Calculated results with some random noise added

Formula & Space group & System & Functional & Remark & Result \\
\hline
HfZrO4 & Pc & Si on Hf's site next to interstitial O, an ordered alloy & approximate HSE06 & - & (+2/0) transition level above the valence band 1.57 eV \\
baddeleyite-type hafnium oxide & - & C_O–In_Hf center & approximate HSE06 & the host may rearrange around C_O–In_Hf(+2) & (+3/+2) triple donor level above the valence band 2.63 eV \\